Surrogate-model predictions:

ML-r2SCAN run on CaZr5Ga6 (C2/m) finished: 450 nm reflectance = 48.0 %
ML-r2SCAN run on tetragonal Ca2RhZn3Ga4 (P-4m2, No. 115) finished: 450 nm reflectance = 51.6 %
ML-r2SCAN run on tetragonal GdPt2O4 (I41/a, No. 88) finished: 450 nm reflectance = 18.3 %
ML-r2SCAN run on tetragonal Rh2ZnSc (I4/mmm, No. 139) finished: 450 nm reflectance = 45.2 %